Br14 Mg4 Pt1 V2 (C2/c) by ML-r2SCAN+U+rVV10 → hole mass 7.7 m_e
orthorhombic MoO3(100) on a rhombohedral Sr2NI(0001) substrate by ML-r2SCAN+rVV10 with HSE06 band edges → valence offset (film less substrate) -2.15 eV
monoclinic SrSiO3(10-1) with a bcc Nb(110) overlayer by ML-r2SCAN+rVV10 (remark: this method failed a lab check) → work of separation 1.09 J/m²
strontium dialuminate (Pmn2_1), Cr substitutional on Al (Cr_Al) by ML-r2SCAN with HSE06 band edges (remark: further charges may be stable) → transition level above valence band (0/-1) 5.00 eV
MgSbTeSe glass (atomic ratio Mg:Sb:Te:Se = 7:14:69:10) by ML-r2SCAN+rVV10 (remark: a learned potential made the glass) → formation energy -0.05 eV/atom
rubidium pentafluoroaluminate (110) (P4_2/mnm), from the bulk band edges by ML-DFT-HSE06 → ionization potential 7.92 eV
ordered Ga0.75Al0.25P (I-42m), Mg substitutional on Ga (Mg_Ga) by ML-DFT-HSE06 (remark: further charges may be stable) → transition level above valence band (0/-1) 0.04 eV
Hf5Zn3 (P63/mcm), (11-24) surface by ML-r2SCAN+rVV10 → surface energy 2.16 J/m²
In0.875Ga0.125As/Zn0.5625Cd0.1875Mg0.25Se on InP(001) by ML-HSE06 + SOC (remark: this method failed a lab check) → hole barrier from the first layer into the second 1.12 eV
Be2 F8 K2 Sr1 (R-3m) by ML-DFT-HSE06 → electronic permittivity 1.98
Na3 Se4 V1 (P2_1/c), temperature: 300 by ML-r2SCAN+rVV10 → mean lattice thermal conductivity with one isotope of each element at 300 K by the Boltzmann equation in r2SCAN 0.44 W/(m K)
Ca3 Ge8 La12 Mg6 Si4 Zn6 (R-3m) by ML-DFT-r2SCAN → shear modulus 41.0 GPa
Ga3 K1 (11-23) (R-3) by ML-DFT-r2SCAN → surface energy 0.56 J/m²
Hf1 Pd6 Sn1 (P4/mmm) by ML-DFT-r2SCAN → resistivity at 300 K 17.2 μΩ cm
Be1 Ge1 N2 (I-42d), interchange of one Ge atom and one N atom, charge: 0 by ML-DFT-r2SCAN → energy to exchange two nearby atoms 9.76 eV
Imma Ca3GeO(121) on P4/nmm PrSF(001) by ML-r2SCAN+rVV10 with HSE06 band edges (remark: 4f levels left out) → valence offset (film less substrate) 2.82 eV